formula, theory, remark, mass density [g/cc]
amorphous Zr35Al33Ga32 oxide, ML-r2SCAN+rVV10, a learned potential made the glass, 4.66
"amorphous Fe-B-Ga alloy (16 at.% B and 15 at.% Ga, balance Fe)", ML-DFT-r2SCAN, a learned potential made the glass, 7.46
amorphous hafnium gallium germanium oxide (Hf0.45Ga0.36Ge0.19O1.82), ML-r2SCAN+rVV10, a learned potential made the glass, 7.02
"amorphous Fe-B-Hf alloy (21 at.% B and 5 at.% Hf, balance Fe)", ML-DFT-r2SCAN, a learned potential made the glass, 8.00
"a-LaAlON (26.6 at.% La, 18.5 at.% Al, 29.1 at.% O and 25.8 at.% N)", ML-r2SCAN+rVV10, a learned potential made the glass, 5.33
"amorphous La-Mo alloy (36 at.% Mo, balance La)", ML-DFT-r2SCAN, a learned potential made the glass, 6.99
amorphous lanthanum hafnium yttrium oxide (La0.49Hf0.43Y0.08O1.715), ML-r2SCAN+rVV10, a learned potential made the glass, 7.42
"amorphous Fe-Zr-B alloy (18 at.% Zr and 13 at.% B, balance Fe)", ML-DFT-r2SCAN, a learned potential made the glass, 7.24
"a-AlHfSiON (21.2 at.% Al, 9.9 at.% Hf, 6.8 at.% Si, 55.9 at.% O and 6.2 at.% N)", ML-r2SCAN+rVV10, a learned potential made the glass, 5.01
"amorphous Fe-Ge alloy (13 at.% Ge, balance Fe)", ML-DFT-r2SCAN, a learned potential made the glass, 7.68
"a-S-Se-Te-Ge (26 at.% Se, 9 at.% Te and 8 at.% Ge, balance S)", ML-r2SCAN+rVV10, a learned potential made the glass, 3.19
amorphous lanthanum silicon tungsten oxide (La0.61Si0.27W0.12O1.815), ML-r2SCAN+rVV10, a learned potential made the glass, 5.62
"a-SiGaON (33.8 at.% Si, 5.5 at.% Ga, 30.3 at.% O and 30.3 at.% N)", ML-r2SCAN+rVV10, a learned potential made the glass, 3.01
"amorphous Ni-Fe-Si alloy (30 at.% Fe and 14 at.% Si, balance Ni)", ML-DFT-r2SCAN, a learned potential made the glass, 7.92
amorphous aluminum titanium zirconium bismuth oxide (Al0.42Ti0.38Zr0.13Bi0.07O1.755), ML-r2SCAN+rVV10, a learned potential made the glass, 4.34
"a-Se-Ge-Te (27 at.% Ge and 16 at.% Te, balance Se)", ML-r2SCAN+rVV10, a learned potential made the glass, 4.41